| crystal | space group | method | remark | result |
|---|---|---|---|---|
| melt-quenched amorphous Ag25Ge9Se41Si25 | - | ML-r²SCAN | a learned potential made the glass | static relative permittivity ε_r 16 |
| Fm-3m ThO2(111) on P-3m1 Sm2O2S(01-11) | - | ML-r2SCAN+rVV10 with HSE06 band edges | 4f levels left out | VBO (ThO2 − Sm2O2S) -1.2 eV |
| Ca4CuGe8Pd6W | #115 | ML-r²SCAN | - | formation enthalpy -0.6 eV atom⁻¹ |
| Ba3Fe4O9(10-14) slab | #155 | ML-r2SCAN+rVV10 | - | VBM depth below vacuum 3.9 eV |
| MgSb(BF4)2F3 | #146 | ML-r2SCAN+rVV10 | - | predicted VBM–CBM gap 6.0 eV |
| NbV5Co3 | #47 | ML-r²SCAN | - | formation enthalpy -0.1 eV atom⁻¹ |
| ScIr2/Si(110) | - | ML-r2SCAN with HSE06 band edges | this method failed a lab check | barrier height Φ_Bn 0.5 eV |
| Fe2HfIn(110) slab | #225 | ML-RPBE | - | energy of adsorption of OH (GGA-RPBE) -1.3 eV |
| melt-quenched amorphous Ge3In12S20Sb65 | - | ML-r2SCAN+rVV10 | a learned potential made the glass | E_form -0.1 eV atom⁻¹ |
| Ac8Mn3Be6Re6Ag3O42(2-11) slab | #2 | ML-r²SCAN | - | E_surf 1.1 J/m2 |
| amorphous Ti76Ta24 oxide | - | ML-r2SCAN+rVV10 | a learned potential made the glass | E_form -3.2 eV atom⁻¹ |
| Zr2AlSiPO10 | #88 | ML-HSE | without LO-TO splitting | highest-frequency Γ mode without LO–TO splitting 1042 cm⁻¹ |